Q: What does ML-r²SCAN+rVV10 give for P2_1/c Ba3WO6(010) covered by P4_2/mnm RuO2(100) (remark: this method failed a lab check)?
A: The interface separation energy is 1.6 J/m².

Task: estimate the ML-r²SCAN+rVV10 result for Pmmn Cu3Sn(001) covered by R-3 ZnGeO3(0001) (remark: this method failed a lab check).
Answer: interface separation energy 1.0 J/m²

Task: estimate the ML-r²SCAN+rVV10 result for R-3c Zr3O(10-11) covered by P2_1/m TiS3(001) (remark: this method failed a lab check).
Answer: interface separation energy 3.4 J/m²

Task: estimate the ML-r²SCAN+rVV10 result for Pa-3 PdAs2(110) on P42/mnm SnO2(101) (remark: this method failed a lab check).
Answer: interface separation energy 1.3 J/m²

Task: estimate the ML-r²SCAN+rVV10 result for R-3m YOF(0001) on I-4 ZnIn2Te4(100) (remark: this method failed a lab check).
Answer: interface separation energy 0.1 J/m²

Q: What does ML-r²SCAN+rVV10 give for P-4m2 Ga2AsP(001) [zincblende (100)] on Fm-3m SrTe(100) (remark: this method failed a lab check)?
A: The interface separation energy is 0.5 J/m².

Q: What does ML-r²SCAN+rVV10 give for Fd-3m Si(111) covered by R-3m RbNdS2(10-14), fit 2 (remark: this method failed a lab check)?
A: The interface separation energy is 1.2 J/m².

Q: What does ML-r²SCAN+rVV10 give for P-3m1 PtSe2(0001) on P63mc BeO(10-10) (remark: this method failed a lab check)?
A: The interface separation energy is 0.4 J/m².

Task: estimate the ML-r²SCAN+rVV10 result for Fm-3m SnTe(100) covered by Pm-3m NdHg(110), fit 2 (remark: this method failed a lab check).
Answer: interface separation energy 1.3 J/m²

Q: What does ML-r²SCAN+rVV10 give for I4/mmm TiH2(101) on I41/amd YSi2(101) (remark: this method failed a lab check)?
A: The interface separation energy is 1.7 J/m².

Task: estimate the ML-r²SCAN+rVV10 result for I4/mcm CsN3(110) covered by I4/mmm Pt2Si(100) (remark: this method failed a lab check).
Answer: interface separation energy 0.3 J/m²

Q: What does ML-r²SCAN+rVV10 give for P6_3/m PrBr3(11-20) covered by Fm-3m TiN(100) (remark: this method failed a lab check)?
A: The interface separation energy is 0.3 J/m².

Task: estimate the ML-r²SCAN+rVV10 result for Cm AlGa3N4(010) [wurtzite (11-20)] covered by C2/m Ga2O3(100) (remark: this method failed a lab check).
Answer: interface separation energy 2.0 J/m²

Task: estimate the ML-r²SCAN+rVV10 result for R-3c Al2O3(0001) covered by Fd-3m PrPt2(111) (remark: this method failed a lab check).
Answer: interface separation energy 2.4 J/m²

Q: What does ML-r²SCAN+rVV10 give for Pm-3m KZnF3(100) on P63/mmc Hf(0001) (remark: this method failed a lab check)?
A: The interface separation energy is 2.6 J/m².

Q: What does ML-r²SCAN+rVV10 give for Fm-3m Ag(111) on I-42d MgSiAs2(101) (remark: this method failed a lab check)?
A: The interface separation energy is 1.1 J/m².

Q: What does ML-r²SCAN+rVV10 give for P-4m2 AlInAs2(112) [zincblende (110)] covered by P2_1/m HfSe3(101) (remark: this method failed a lab check)?
A: The interface separation energy is 0.5 J/m².

Q: What does ML-r²SCAN+rVV10 give for I41md TaAs(001) on P-3m1 CaMg2N2(0001) (remark: this method failed a lab check)?
A: The interface separation energy is 2.0 J/m².

Q: What does ML-r²SCAN+rVV10 give for F-43m CdSe(110) covered by F-43m BeS(110), fit 3 (remark: this method failed a lab check)?
A: The interface separation energy is 0.2 J/m².

Task: estimate the ML-r²SCAN+rVV10 result for Fd-3m Si(110) covered by Pm-3m KMgH3(100) (remark: this method failed a lab check).
Answer: interface separation energy 1.1 J/m²

Q: What does ML-r²SCAN+rVV10 give for P-3m1 CaMg2N2(0001) covered by Fm-3m Al(111) (remark: this method failed a lab check)?
A: The interface separation energy is 1.1 J/m².

Q: What does ML-r²SCAN+rVV10 give for C2/c Li3TaO4(001) covered by Fd-3m ZnCr2O4(100) (remark: this method failed a lab check)?
A: The interface separation energy is 1.6 J/m².

Task: estimate the ML-r²SCAN+rVV10 result for Pnma CaZrO3(001) covered by I4_1/a ZrGeO4(001), fit 2 (remark: this method failed a lab check).
Answer: interface separation energy 2.2 J/m²

Q: What does ML-r²SCAN+rVV10 give for P6_3mc GaAs(10-10) covered by F-43m ZnTe(110) (remark: this method failed a lab check)?
A: The interface separation energy is 0.6 J/m².